Calculated results with some random noise added

Calculations on a C atom occupying a Si site next to a vacancy on the Si site in 4H-SiC (P63mc) with approximate HSE06 (remark: C_Si–v_Si can rearrange into a lower defect; v_Si can rearrange into a lower defect) yield a pair binding energy (C_Si(0) + v_Si(-3) → C_Si–v_Si(-3)) of 0.02 eV.
With approximate HSE06, we obtain for F at an interstitial site with N substituting for O as its nearest neighbour in monoclinic HfO2 (P21/c) (remark: N_O–F_i(+4) can rearrange into a lower defect; the host may rearrange around N_O–F_i(+4); N_O–F_i can rearrange into a lower defect; the host may rearrange around F_i(0); F_i can rearrange into a lower defect) a fixed-charge binding energy (q = +4) of 2.26 eV.
Calculations on the W_Hf-Y_Zr complex in Hf0.5Zr0.5O2 in hafnia's polar orthorhombic form, with Hf and Zr in alternate (001) planes with approximate HSE06 yield a binding energy of the complex formed via W_Hf(-1) + Y_Zr(-1) → W_Hf–Y_Zr(-2) of -0.25 eV.
Calculations on the Al_Sn-Zn_Sn pair in tetragonal rutile SnO2 with approximate HSE06 yield a pair binding energy at total charge -3 of -0.52 eV.
Calculations on the Ga_Al-Ge_Al complex in wurtzite AlN (P63mc) with approximate HSE06 yield a binding energy at E_F = the conduction band's bottom of -0.27 eV.
With approximate HSE06, we obtain for the P-on-Si substitution next to Hf occupying one Si site in alpha-quartz SiO2 (P3221) a binding energy (positive if they attract) (Fermi level at the valence band's top) of 0.12 eV.
Calculations on the Al-on-Ge substitution with F at a site normally held by O as its nearest neighbour in quartz-type GeO2 with approximate HSE06 (remark: Al_Ge–F_O(-2) is lower with its parts further apart) yield a complex binding energy with E_F at the conduction band's bottom of -0.81 eV.
Calculations on La substituting for Zr paired with a F atom at an interstitial site in m-ZrO2 with approximate HSE06 (remark: the host may rearrange around La_Zr–F_i(0); the host may rearrange around F_i(0); F_i can rearrange into a lower defect) yield a binding energy with pair and constituents neutral of 2.54 eV.
With approximate HSE06, we obtain for Al on Zn's site next to Mg on Zn's site in zincite (ZnO) a complex binding energy, Al_Zn(+1) + Mg_Zn(0) → Al_Zn–Mg_Zn(+1) of -0.19 eV.
With approximate HSE06, we obtain for Si on B's site next to Si on B's site in bulk hexagonal BN a reaction energy gain for Si_B(0) + Si_B(+1) → Si_B–Si_B(+1) of 0.12 eV.
Calculations on the Se_P-Sn_In pair in zinc-blende InP with approximate HSE06 yield a binding energy (positive if they attract) (Se_P(+1) + Sn_In(+1) + 2 e⁻ → Se_P–Sn_In(0)) of -0.3 eV.
With approximate HSE06, we obtain for Be on Ga's site next to interstitial Be in wurtzite GaN (P63mc) a binding energy for E_F pinned at mid-gap of 1.96 eV.
With approximate HSE06, we obtain for the first-neighbour pair formed by the H interstitial and P occupying one Si site in HfSiO4 (I41/amd) a binding energy of the complex formed via P_Si(-1) + H_i(-1) → P_Si–H_i(-2) of 0.13 eV.
With approximate HSE06, we obtain for the nearest-neighbour pair of a single N atom replacing O and P at a site normally held by Si in ZrSiO4 (I41/amd) a binding energy (positive if they attract) (between neutral defects) of 4.96 eV.
With approximate HSE06, we obtain for the first-neighbour pair formed by O at an interstitial site and the O_N substitutional defect in β-Si3N4 (remark: the host may rearrange around O_N(0)) a binding energy of the neutral pair of 4.18 eV.
Calculations on a nearest-neighbor pair of nitrogen replacing a germanium atom and aluminum in place of one germanium atom in diamond-cubic Ge (Fd-3m) with approximate HSE06 yield a binding energy in the neutral charge state of 1.68 eV.